Calculated results with some random noise added

According to approximate r2SCAN, Pt diffusing interstitially in beryllium oxide (BeO) [P6₃mc, No. 186] (wurtzite, charge state +2) has a 3D migration barrier of 0.87 eV.
According to approximate r2SCAN, In diffusing interstitially in magnesium oxide (MgO) (charge state +3) (remark: In r2SCAN a form with the displaced host atom further from the guest, or the host further rearranged, lies up to 0.9 eV below the lowest compact form) has a 3D migration barrier of 1.07 eV.
At the approximate r2SCAN level, Zr diffusing interstitially in boron nitride (BN) [F-43m, No. 216] (zinc-blende, charge state +2) shows a 3D migration barrier of 3.89 eV.
At the approximate HSE06 level, Sb diffusing interstitially in indium(III) oxide (In₂O₃) [Ia-3, No. 206] (bixbyite, charge state +3) (remark: In r2SCAN a form with the displaced host atom further from the guest, or the host further rearranged, lies up to 0.4 eV below the lowest compact form) shows a 3D migration barrier of 1.32 eV.
According to approximate r2SCAN, O diffusing interstitially in aluminum arsenide (AlAs) (charge state 0) (remark: The program warned of excitonic_instability at the lowest form or on the highest hop, so an electronic state may not be the lowest) has a 3D migration barrier of 1.21 eV.